Estimated by a model fitted to DFT

compound & symmetry & system & functional & remark & result \\
\hline
monoclinic hafnium oxide & P2$_{1}$/c & vanadium in an interstitial position adjacent to an O vacancy defect & estimated HSE & - & binding energy (positive if they attract) (v_O(+1) + vanadium_i(0) → v_O–vanadium_i(+1)) 1.4 eV \\
alpha-alumina & R-3c & (N$_{\mathrm{i}}$–C$_{\mathrm{O}}$) defect complex & ML-predicted HSE & shallow levels aren't counted & transition level above valence band (0/-1) 4.58 eV \\